Estimated by a model fitted to DFT

Crystal, System, Method, Remark, (-3/-4) level measured from the valence band maximum [eV]
polar orthorhombic HfO2, nearest-neighbour configuration of Zr substituting for Hf and the W_Hf substitutional defect, surrogate HSE06, shallow levels aren't counted, 5.4